crystal; symmetry; functional; result
tetragonal Cu4AcTe4; I-42m; ML-r2SCAN; plasma frequency along the direction where it is lowest 2.21 eV
monoclinic La4CuTe20Ir3Pt7; Pm; ML-r2SCAN+rVV10; 450 nm reflectance 44.5 %
monoclinic Li2Ac2Al5InO13; C2/c; ML-r2SCAN; elastic stiffness C44 62.6 GPa
monoclinic K5TcO5; C2/m; ML-r2SCAN shifted to the HSE06 gap; η_max of an ideal 0.5 μm thick solar cell (direct transitions only) 16.2 %
hexagonal Zr4GaSnC2; P-6m2; ML-r2SCAN; inverse volume compressibility 138 GPa
orthorhombic La3Bi2Te; Immm; ML-r2SCAN+rVV10; elastic stiffness C33 97 GPa
tetragonal Mg3Zn5CrPd15; I4mm; ML-r2SCAN; 550 nm reflectance 61.1 %
monoclinic Pd2Ti3O8; C2/m; ML-r2SCAN+U; elastic stiffness C66 20.4 GPa